Estimates, from a fitted model

Columns: ML-estimated work function φ [electron volts]; ML-estimated melting point [K]
S4SbY = 5.0, 1200
PbGe0.32Sb1.68Te4 = 5.0, 810
OSb2Te2 = 4.8, 810
BaAlSeF = 3.2, 1400
NiPb2 = 4.1, 800
Pd2O = 5.2, 1400
Se4SiTa2 = 4.5, 1700
Cl6EuGdI2 = 5.2, 720